tetragonal strontium iron manganese fluoride SrFe<sub>2</sub>MnF<sub>8</sub> in I-4, #82; ML-r²SCAN+U; bulk modulus: 80 GPa
SrLaAu in Cmcm, (010) surface; ML-RPBE; *CH<sub>3</sub> adsorption energy ΔE from RPBE: 0.53 eV
β-(Al<sub>x</sub>Ga<sub>1−x</sub>)<sub>2</sub>O<sub>3</sub> (x = 0.125)/β-Al<sub>0.75</sub>In<sub>0.5</sub>Ga<sub>0.75</sub>O<sub>3</sub> heterostructure on β-Al<sub>0.75</sub>Ga<sub>1.25</sub>O<sub>3</sub>(−201); an ML model of a dielectric-dependent hybrid + spin-orbit coupling (remark: this method failed a lab check); valence band offset ΔE<sub>v</sub> (positive if lower in β-Al<sub>0.75</sub>In<sub>0.5</sub>Ga<sub>0.75</sub>O<sub>3</sub>): -0.38 eV
tantalum-gallium-tellurium glass (40 at.% Ta, 40 at.% Ga and 20 at.% Te); ML-r²SCAN+rVV10 (remark: a learned potential made the glass); elastic modulus (E): 86 GPa
amorphous SiO2/HfO2 with an oxide layer of 50% La and 50% Ta; ML-r2SCAN (remark: a learned potential made the glass; this method failed a lab check; the HfO2 is largely crystalline); V<sub>th</sub> shift: -0.363 V
orthorhombic Ca(N<sub>3</sub>)<sub>2</sub> (calcium azide) in Fddd, #70, (001) surface, from the bulk band edges; ML-HSE06; ionisation energy: 8.11 eV
amorphous Pr54Ti32Si14 oxide; an ML model of a learned potential; density ρ: 5.22 g/cc
D03 LaMg<sub>3</sub> (110)/monoclinic HfZrO<sub>4</sub> (001) [ferroelectric hafnia (100)] interface; ML-r²SCAN+rVV10 with HSE06 band edges (remark: this method failed a lab check); electron barrier height: 1.09 eV
monoclinic strontium platinum iridium oxide Sr<sub>2</sub>PtIrO<sub>6</sub> in C2/m, #12; ML-r2SCAN; predicted E<sub>gap</sub>: 0.21 eV
tetragonal La<sub>5</sub>SbSe<sub>4</sub> in I4/mmm, #139; ML-HSE06; predicted E<sub>gap</sub>: 0.00 eV
rhombohedral Sr-Cu-Ga-Al compound Sr<sub>2</sub>Cu<sub>6</sub>GaAl in R-3m, #166; ML-r2SCAN; bulk modulus: 71 GPa
monoclinic manganese beryllium vanadium oxide MnBe<sub>3</sub>V<sub>2</sub>O<sub>9</sub> in P2<sub>1</sub>/c, #14; ML-r²SCAN, quasi-harmonic to first order; mean linear thermal expansion coefficient at 300 K from r2SCAN: 5.5 ppm/K
cubic nickel rhodium oxide Ni<sub>2</sub>RhO<sub>4</sub> in Fd-3m, #227, (111) surface; ML-r2SCAN; work function Φ: 4.22 eV
Al<sub>0.5</sub>La<sub>0.26</sub>Ti<sub>0.24</sub>O<sub>1.62</sub> glass; ML-r²SCAN+rVV10 (remark: a learned potential made the glass); formation energy relative to the pure elements: -3.42 eV atom⁻¹
monoclinic CrAs<sub>2</sub> (chromium diarsenide) in C2/m, #12, (001) surface; ML-RPBE; energy of hydrogen adsorption with the revised Perdew–Burke–Ernzerhof (RPBE) functional: 0.07 eV
tetragonal CdGeP<sub>2</sub> (cadmium germanium phosphide) in I-42d, #122; ML-r²SCAN+rVV10; average linear thermal expansion coefficient at 300 K: 5.5 ppm/K
triclinic C<sub>8</sub>H<sub>9</sub>NO<sub>6</sub> in P-1, #2; ML-r2SCAN; m<sub>e</sub>*: 5.2 m_e
tetragonal gallium chromium tantalum oxide GaCrTaO<sub>6</sub> in P4<sub>2</sub>nm, #102; ML-r²SCAN+U; predicted E<sub>gap</sub>: 0.44 eV
hexagonal SrO (strontia) in P6<sub>3</sub>mc, #186, H at an interstitial site (H<sub>i</sub>); an ML model of the study of a defect (r²SCAN, against HSE06's band edges) (remark: further charges may be stable); defect formation energy for a midgap Fermi level, minimized over the allowed atomic chemical potentials: 0.68 eV
In0.125Al0.8125Ga0.0625As0.4375P0.5625/GaP0.625Sb0.375 on GaAs(001); ML-HSE06 + spin-orbit coupling (remark: this method failed a lab check); conduction band offset ΔE<sub>c</sub> (positive if lower in In<sub>0.125</sub>Al<sub>0.8125</sub>Ga<sub>0.0625</sub>As<sub>0.4375</sub>P<sub>0.5625</sub>): 0.37 eV
monoclinic AgGaTeSe in Cc, #9, Te antisite on the Se site (Te<sub>Se</sub>), in the growth that favours it most; ML-r²SCAN+rVV10 with HSE06 band edges (remark: further charges may be stable); defect formation energy at mid-gap: 0.00 eV
Te<sub>0.37</sub>S<sub>0.32</sub>Ga<sub>0.17</sub>As<sub>0.14</sub> glass; ML-r²SCAN+D3 (remark: a learned potential made the glass); energy of formation (E<sub>form</sub>): -0.23 eV atom⁻¹
monoclinic Sb<sub>4</sub>As<sub>2</sub>Te<sub>3</sub> in C2/m, #12, (001) surface; ML-r²SCAN+rVV10; work function Φ: 4.48 eV
amorphous Zn64Sn21W15 oxide; ML-r²SCAN+rVV10 (remark: a learned potential made the glass); density ρ: 6.26 g/cc